# Machine-learning estimates for materials that may not exist

crystal  space group  system  functional  remark  result
SiS2  I41/acd  (110) surface, from the bulk band edges  ML-r2SCAN+rVV10  -  ionization potential (IP) 7.04 eV
amorphous Al83Zn17 oxide  -  -  ML-r2SCAN+rVV10  a learned potential made the glass  formation energy per atom -2.99 eV atom⁻¹